Estimates, from a fitted model

ML-estimated band gap [eV]
Ru$_{0.3}$Si$_{1.7}$H$_{18}$C$_{6}$Se | 3.9
Mo0.94Co0.06Te2 | 0.73
Tb$_{1.2}$Bi$_{0.8}$Fe$_{4}$O$_{9}$ | 1.8
Sn2B2O7 | 4.5
Li$_{4}$Nb$_{6}$TeSO$_{22}$ | 3.5
Li$_{2}$CdGeSe$_{4}$ | 2.2
Bi<sub>3</sub>FeAlBO<sub>9</sub> | 2.5
Ca$_{3}$Ni$_{2}$BiOsO$_{10}$ | 0.61